Q: What does ML-r2SCAN meta-GGA give for a neutral In vacancy (V$_{In}$) in tetragonal Y$_{2}$AgIn in P4/mmm, No. 123 (In-rich)?
A: The formation energy E$_{f}$ is 2.24 eV.

Q: What does ML-r2SCAN meta-GGA give for a neutral O vacancy (V$_{O}$) in monoclinic WSO$_{6}$ in P2$_{1}$/c, No. 14 (O-rich)?
A: The formation energy E$_{f}$ is 1.79 eV.

Task: estimate the ML-r2SCAN meta-GGA result for a neutral Ni vacancy (V$_{Ni}$) in monoclinic Mn$_{16}$Al$_{4}$NiIr$_{3}$ in C2/m, No. 12 (Ni-rich).
Answer: formation energy E$_{f}$ 1.99 eV

Task: estimate the ML-r²SCAN+rVV10 result for a neutral S vacancy (V$_{S}$) in Th3P4-type Gd$_{3}$S$_{4}$ (S-rich).
Answer: formation energy E$_{f}$ 4.22 eV